Predictions of a model fitted to DFT for materials that may not exist (not simulated directly)

LiLaSe2 in Ibam, (010) surface by ML-r2SCAN+rVV10 → ionization potential 5.55 eV
barium magnesium oxide BaMg4O5 in P3m1, (0001) slab by ML-r2SCAN+U → ionization potential 2.69 eV
calcium cadmium sulfide Ca2CdS3 in Cc, (010) slab by ML-r2SCAN meta-GGA → ionization potential 5.68 eV
(210) Ga1 O12 Sb1 Zr4 surface in Pban by ML-r2SCAN meta-GGA → ionization potential 7.18 eV
copper palladium platinum oxide Cu3Pd2PtO9 in P1, (11-1) slab by ML-r2SCAN+rVV10 → ionization potential 6.21 eV
(010) Nb7 O40 Re1 Se1 Ta7 surface in Cm by ML-r2SCAN meta-GGA → ionization potential 6.51 eV
barium titanium oxide Ba4Ti3O10 in I4/mmm, (001) slab by ML-r2SCAN meta-GGA → ionization potential 3.15 eV
(010) Lu8 N7 O25 Pa7 Sr7 surface in Pm by ML-r2SCAN+U → ionization potential 2.64 eV
Li4Sr2CaGe2N6 in C2/m, (112) surface by ML-r2SCAN meta-GGA → ionization potential 3.32 eV
magnesium niobium fluoride MgNb2F12 in P-1, (001) slab by ML-r2SCAN+rVV10 → ionization potential 10.27 eV
potassium protactinium oxide K3PaO4 in Cmmm, (131) slab by ML-r2SCAN meta-GGA → ionization potential 3.32 eV
(401) Cl52 Cu3 I4 Mg15 Mn2 surface in C2/m by ML-r2SCAN+U+rVV10 → ionization potential 7.16 eV